Estimates, from a fitted model

Columns: ML-estimated highest phonon frequency [cm⁻¹]; ML-estimated Debye temperature θ_D [K]; ML-estimated heat of formation [eV atom⁻¹]
CdIn3BiSe3S4 304 200 -0.60
EuFe3(BO3)4 1325 540 -2.4
OH4CSeN 3284 250 -0.36
GdMgO 394 370 -2.2
Tl0.1Cs1.9NaGdBr6 187 140 -2.1
Cs2SiAg2P6 571 210 -0.39
CrTeBr 267 190 -0.67
Fe2ReO6 812 490 -1.7
Y9Co2Re3O27 807 430 -2.9
GaGeS 366 260 -0.68
Ag6HgS4 318 150 -0.14
Tl2Se3 221 130 -0.23
Cu5Ge0.85Si0.15 275 330 -0.04
Na2TcF6 634 320 -2.7
CaIr0.4Rh0.6O3 674 420 -2.0
SrMnH9 2110 430 -0.16
Tb2PrSbP2 280 300 -1.6
YAgO2 599 300 -2.5
ScCdPd 227 270 -0.67
Yb2CuO4 616 360 -2.9
Sr3CaNb2O9 825 460 -3.2
Ba2NiSO6 1056 360 -2.4
monoclinic ZnPTe3 [C2/m, no. 12] 421 170 -0.18
BrCl3 (bromine trichloride) 463 140 -0.15